Surrogate-model predictions for real and hypothetical materials.

[ML-r2SCAN+U] LaCr3O6 (Cmcm, #63): elastic constant (C66) = 75.9 GPa
[ML-r2SCAN] Ca6SrAg2 (C2/m): elastic constant (C66) = 10.8 GPa
[ML-r2SCAN] Ra3CuON2 (P4/mmm, #123): elastic constant (C66) = 31.5 GPa
[ML-r2SCAN] Bi2PdSe4 (P4/ncc, #130): elastic constant (C66) = 14.5 GPa
[ML-r2SCAN] RhGaSn (P4/nmm, #129): elastic constant (C66) = 40.3 GPa
[ML-r2SCAN] CaSc2In9 (P4/mmm, #123): elastic constant (C66) = 27.5 GPa
[ML-r2SCAN] ordered GeSe0.2S0.8 (C2/m, #12): elastic constant (C66) = 56.4 GPa
[ML-r2SCAN] YHf3S6 (P21/m, #11): elastic constant (C66) = 47.4 GPa
[ML-r2SCAN] Mg2AgGa3 (Pmm2, #25): elastic constant (C66) = 19.2 GPa
[ML-r2SCAN] HfMn2V2Ni (Cm, #8): elastic constant (C66) = 73.1 GPa
[ML-r2SCAN] Mg3ZnCdSbSe5 (Pmn21, #31): elastic constant (C66) = 13.7 GPa
[ML-r2SCAN+rVV10 and r2SCAN] ordered CdSiSb0.5P1.5 (C2, #5): elastic constant (C66) = 47.5 GPa
[ML-r2SCAN+rVV10] Ba2SbSiS5 (P-4m2, #115): elastic constant (C66) = 19.7 GPa
[ML-r2SCAN] VNbSc2 (I-4m2, #119): elastic constant (C66) = 37.6 GPa
[ML-r2SCAN] Li9Ti2O8(NO3) (P1, #1): elastic constant (C66) = 48.1 GPa
[ML-r2SCAN+U] CoFe3Nb2(SbO4)6 (P1): elastic constant (C66) = 79.9 GPa